Estimates, from a fitted model

# ML-estimated specific electrical resistance [μΩ cm]; ML-estimated θ_D [kelvin]; ML-estimated mean atomic volume [Å³]; ML-estimated compression modulus [gigapascals]
AuSi$_{2}$ [I4/mmm, no. 139], 27.0, 310, 17.45, 115
GdRu2O2, 84, 350, 13.31, 172
ZnCuSb, 22.3, 250, 18.30, 74
Ir$_{2}$Ga$_{2}$Dy, 42.2, 220, 17.76, 154
Nb$_{3}$Se, 62, 390, 16.98, 188
Au$_{3}$NiBa, 49.1, 160, 20.9, 78
PbIr$_{7}$, 30.1, 300, 15.11, 280
ZnPt2, 14.3, 270, 14.64, 213
PdMnO$_{2}$, 13.9, 390, 11.77, 153
LaAl$_{1.13}$Si$_{0.87}$ [I4$_{1}$/amd, no. 141], 44.7, 440, 22.6, 81
RhSnCa, 41.3, 250, 21.6, 78
BaFeNi$_{0.95}$Co$_{0.05}$As$_{2}$, 89, 270, 20.5, 63
Hf3GeC2, 32.6, 440, 14.50, 201
Pd$_{2}$CeB$_{2}$, 69, 290, 14.41, 139
Tl$_{2}$Fe, 112, 140, 21.2, 49.1
AlMn$_{4}$, 163, 450, 13.01, 116